Calculated results with some random noise added

{"formula": "quartz-type GeO2", "case": "vacancy on the Ge site next to a H atom at an interstitial site", "xc": "approximate HSE06", "remark": "v_Ge–H_i(-3) may not be converged; v_Ge–H_i can rearrange into a lower defect", "(-1/-3) level measured from the valence band maximum [eV]": 4.05}
{"formula": "wurtzite GaN", "sg": "P63mc", "case": "Cd on the Ga sublattice immediately neighbouring Ge at a site normally held by Ga", "xc": "approximate HSE06", "binding energy (Fermi level at the valence band's top) [eV]": 0.21}
{"formula": "rhombohedral LaAlO3", "case": "mobile interstitial Pd in charge state 0", "xc": "approximate r2SCAN", "activation energy for migration (in all three dimensions) [eV]": 1.24}
{"formula": "Mo", "sg": "Im-3m", "case": "Ni_Mo–V_Mo complex, bcc", "xc": "approximate r2SCAN", "migration barrier (in all three dimensions) [eV]": 1.44}
{"formula": "monoclinic ZrO2", "case": "Si on the Zr sublattice directly beside substitutional Ti on the Zr site", "xc": "approximate HSE06", "Fermi-level-dependent binding energy at mid-gap [eV]": 0.31}
{"formula": "alpha-Al2O3", "sg": "R-3c", "case": "Cl atom occupying an O site paired with a F_O substitution", "xc": "approximate HSE06", "binding energy in the neutral charge state [eV]": 2.14}
{"formula": "w-AlN", "case": "Mg_Al-Zr_Al complex", "xc": "approximate HSE06", "remark": "at or just beyond a band edge in HSE06", "transition level for -1/-2 relative to the VBM [eV]": 5.94}
{"formula": "alpha-quartz SiO2", "sg": "P3221", "case": "complex of a vacancy left by a missing Si atom and Hf substituting for Si at nearest-neighbour separation", "xc": "approximate HSE06", "remark": "the host may rearrange around Hf_Si–v_Si(-1); Hf_Si–v_Si can rearrange into a lower defect", "complex binding energy for total charge -1 [eV]": 4.34}
{"formula": "Hf0.5Zr0.5O2 in hafnia's polar orthorhombic form, with Hf and Zr in alternate (001) planes", "case": "one Sr atom in place of a host Hf atom with the Ga-on-Hf substitution as its nearest neighbour", "xc": "approximate HSE06", "remark": "the host may rearrange around Ga_Hf–Sr_Hf(0); the host may rearrange around Ga_Hf(+1); the host may rearrange around Sr_Hf(+2)", "binding energy (positive if they attract) (Fermi level at the host's own trapped hole's level) [eV]": 0.09}
{"formula": "m-HfO2", "case": "nearest-neighbour pair of the C-on-O substitution and one F atom in an interstitial position", "xc": "approximate HSE06", "remark": "the host may rearrange around C_O–F_i(-1); C_O–F_i can rearrange into a lower defect", "transition level above valence band (0/-1) [eV]": 3.25}
{"formula": "Ga2O3", "case": "+3 state of diffusing B interstitials, β-phase", "xc": "approximate r2SCAN", "migration barrier (along [0 1 0]) [eV]": 1.4}
{"formula": "bixbyite In2O3", "sg": "Ia-3", "case": "Mg-on-In substitution adjacent to Hf on the In sublattice", "xc": "approximate HSE06", "neutral complex dissociation energy [eV]": 1.89}
{"formula": "cubic Y2O3", "sg": "Ia-3", "case": "F_O-V_O pair", "xc": "approximate HSE06", "binding energy (positive if they attract) (F_O(-1) + v_O(-1) → F_O–v_O(-2)) [eV]": 0.22}
{"formula": "CaF2", "sg": "Fm-3m", "case": "V_Ca-H_i pair", "xc": "approximate HSE06", "defect-pair binding energy for v_Ca(-2) + H_i(+1) → v_Ca–H_i(-1) [eV]": 2.66}
{"formula": "silicon", "case": "C at a site normally held by Si and the N interstitial on neighbouring sites", "xc": "approximate HSE06", "binding energy associated with C_Si(0) + N_i(0) → C_Si–N_i(0) [eV]": 0.94}
{"formula": "BN", "sg": "F-43m", "case": "interstitial Si atom [0], zinc-blende", "xc": "approximate r2SCAN", "remark": "At the highest saddle the closed shell isn't the lowest electronic state", "rate-limiting migration barrier (in all three dimensions) [eV]": 5.66}
{"formula": "4H-SiC", "case": "substitutional Ge on the Si sublattice next to a H atom at an interstitial site", "xc": "approximate HSE06", "binding energy (attraction positive) for Ge_Si(0) + H_i(+1) → Ge_Si–H_i(+1) [eV]": -0.02}
{"formula": "Cu2O", "sg": "Pn-3m", "case": "Mg_Cu-H_i pair", "xc": "approximate HSE06", "remark": "the host may rearrange around Mg_Cu–H_i(+1)", "energy gain upon Mg_Cu(+1) + H_i(0) → Mg_Cu–H_i(+1) [eV]": 0.9}
{"formula": "cubic Sc2O3", "sg": "Ia-3", "case": "extra, interstitial H atom", "xc": "approximate HSE06", "thermodynamic charge transition level (+1/-1) from the valence band [eV]": 3.74}
{"formula": "zinc-blende AlAs", "case": "complex of a single Be atom replacing Al and one C atom in place of a host As atom at nearest-neighbour separation", "xc": "approximate HSE06", "binding energy (attraction positive) for Be_Al(-1) + C_As(-1) + h⁺ → Be_Al–C_As(-1) [eV]": -0.4}
{"formula": "wurtzite BeO", "case": "nearest-neighbor pair of an oxygen vacancy and a vacancy on the oxygen site", "xc": "approximate HSE06", "binding energy (positive if they attract) (Fermi level at mid-gap) [eV]": 0.24}
{"formula": "A-type La2O3", "case": "Zr substituting for La paired with a vacancy on the La site", "xc": "approximate HSE06", "remark": "the host may rearrange around Zr_La–v_La(-4); Zr_La–v_La(-4) may not be converged", "binding energy (positive if they attract) (Fermi level at the conduction band's bottom) [eV]": -0.29}
{"formula": "InP", "sg": "F-43m", "case": "diffusing Ag interstitials with charge +1, zinc-blende", "xc": "approximate HSE06", "migration enthalpy (in all three dimensions) [eV]": 0.78}
{"formula": "HfSiO4", "sg": "I41/amd", "case": "nearest-neighbour pair of a single La atom replacing Hf and substitutional N on the O site", "xc": "approximate HSE06", "energy lowering upon pairing, La_Hf(-1) + N_O(0) → La_Hf–N_O(-1) [eV]": -0.43}